Compound & Symmetry & System & Method & Mean of the two principal surface stresses (tension positive) [N/m] \\
\hline
(110)-oriented cubic In$_{7}$Pt$_{3}$ surface & Im$\bar{3}$m & - & ML-r2SCAN meta-GGA & 0.13 \\
Cs2NaAlP2 & Ibam & (101) surface & ML-r2SCAN+rVV10 & 0.37 \\
(111)-oriented tetragonal CuNbSi$_{2}$ surface & P4/mmm & - & ML-r2SCAN meta-GGA & 3.02 \\
TmCoMg$_5$(101) surface & P4/mmm & - & ML-r2SCAN meta-GGA & 0.64 \\
HfMnSn & I4/mmm & (001) surface & ML-r2SCAN meta-GGA & 0.67 \\
(010)-oriented double perovskite IrSm$_{2}$NaO$_{6}$ surface & - & - & ML-r2SCAN meta-GGA & 0.04 \\
Y4Sn3Ge6Pd3Ru10 & P2 & (010) surface & ML-r2SCAN meta-GGA & 1.39 \\
(0001)-oriented rhombohedral BaZn$_{2}$P$_{2}$O$_{8}$ surface & R$\bar{3}$ & - & ML-r2SCAN+U & -0.41 \\
(110)-oriented orthorhombic Sn$_{2}$Pt$_{4}$Pd surface & Cmmm & - & ML-r2SCAN meta-GGA & 0.96 \\
(102)-oriented tetragonal W$_{7}$GeSi$_{4}$ surface & P4/nmm & - & ML-r2SCAN meta-GGA & 3.71 \\
(110)-oriented tetragonal YLaO$_{2}$I$_{2}$ surface & P4mm & - & ML-r2SCAN meta-GGA & 0.60 \\
YAgTe2 & P-421m & (001) surface & ML-r2SCAN+rVV10 & 0.47 \\